# Neural-network predictions for known or invented materials

ML-r2SCAN run on MnLuB2 [Pnma, no. 62], (001) face finished: E_vac − EF = 3.42 eV
ML-r2SCAN run on Ru2ErGe2 [I4/mmm, no. 139] finished: bulk resistivity at room temperature = 20.1 micro-ohm cm
ML-r2SCAN+rVV10 run on I4/mcm Cr5B3(112) on I23 Bi12GeO20(110) (remark: this method failed a lab check) finished: work of separation = 3.03 J m⁻²
ML-r2SCAN run on Al3LiSi2 [P21/m, no. 11], (30-1) face finished: surface formation energy = 0.77 J m⁻²